{"compound": "V(110) contact to 1L-GaS", "method": "ML-r²SCAN+rVV10 with HSE06 band edges", "remark": "this method failed a lab check", "electron barrier height [eV]": 1.46}
{"compound": "Fe(100) contact to 1L-PbI2", "method": "ML-r²SCAN+rVV10 with HSE06 band edges", "remark": "this method failed a lab check", "electron barrier height [eV]": 0.39}
{"compound": "monolayer PdSe2 on VN(100)", "method": "ML-r²SCAN+rVV10 with HSE06 band edges", "remark": "this method failed a lab check", "electron barrier height [eV]": 0.55}
{"compound": "As(0001) contact to 1L-PtS2", "method": "ML-r²SCAN+rVV10 with HSE06 band edges", "remark": "this method failed a lab check", "electron barrier height [eV]": 0.43}